Calculated results with some random noise added

We ran approximate HSE06 on H_i diffusion in bulk 2H-tungsten(IV) sulfide in P6_3/mmc (q = +1) and found that its barrier to migration along the (0 0 1) plane is 0.38 eV.

We ran approximate r2SCAN on Fe_i diffusion in zincblende zinc telluride in F-43m (q = 0, unpaired electrons: 2) (remark: The search reached its limit of time before it had tried every likely hop, so a lower path is likelier than usual; By HSE06's final energies the form with 4 unpaired electrons is 0.06 eV lower, but its own barrier failed a test) and found that its migration energy (Em) for three-dimensional transport is 0.44 eV.

When Cl migration by the vacancy mechanism in ZrO2 in P21/c (monoclinic, on O's site, paired with a vacancy of O, charge +3) is calculated with approximate r2SCAN, the barrier to migration along the (1 0 0) plane is 2.2 eV.

We ran approximate HSE06 on a defect pair of nitrogen replacing oxygen and magnesium replacing gallium in beta-gallium sesquioxide and found that its E_bind (positive if bound) for Mg_Ga (q = -1) + N_O (q = -1) ⇌ (Mg_Ga-N_O) (q = -2) is -0.99 eV.